Surrogate-model predictions

compound, theory, remark, work of separation [J/m²]
Nb3Te4(10-10) with a Nb(100) overlayer, surrogate r2SCAN+rVV10, -, 2.43
Fm-3m Co(110) on Fd-3m NdMg2(111), surrogate r2SCAN+rVV10, -, 3.22
Na3P(10-10) with a Mo3B2(110) overlayer, surrogate r2SCAN+rVV10, this method failed a lab check: work of separation, 2.16
CoPt(100) with a LaSe(100) overlayer, surrogate r2SCAN+rVV10, -, 2.68
P6/mmm YCo5(10-10) on Pm-3m LaPb3(100), surrogate r2SCAN+rVV10, -, 2.7
P-6m2 MoP(0001) on I4/mmm Gd2BiO2(001), surrogate r2SCAN+rVV10, -, 3.41
TiSe2(0001) with a tetragonal YSi2(001) overlayer, surrogate r2SCAN+rVV10, -, 0.45
BaAg2(011) with a Ta(100) overlayer, surrogate r2SCAN+rVV10, -, 1.85
Hf3Te2(001) with a Fe3O4(100) overlayer, surrogate r2SCAN+rVV10, -, 0.58
P4/mmm NbRu(101) on Cmcm BaZnOS(110), surrogate r2SCAN+rVV10, this method failed a lab check: work of separation, 2.57
P-3m1 Sc2C(0001) on P4mm BaTiO3(210), surrogate r2SCAN+rVV10, this method failed a lab check: work of separation, 2.57
RbCl(100) with a LuPd(100) overlayer, surrogate r2SCAN+rVV10, this method failed a lab check: work of separation, 0.36
BaMoO4(112) with a Cd(0001) overlayer, surrogate r2SCAN+rVV10, this method failed a lab check: work of separation, 0.43
Pt2Ge(10-11) with a V(100) overlayer, surrogate r2SCAN+rVV10, -, 4.96
SrSb2O6(10-12) with a HfIr3(100) overlayer, surrogate r2SCAN+rVV10, this method failed a lab check: work of separation, 3.1
YbPd(111) with a ScTe(10-10) overlayer, surrogate r2SCAN+rVV10, -, 1.33